Properties predicted by machine learning for real and hypothetical materials (not simulated directly):

| Compound | Symmetry | Method | Elastic stiffness C11 [GPa] |
|---|---|---|---|
| Ag2LaBa2 | No. 127 | ML-r2SCAN | 37 |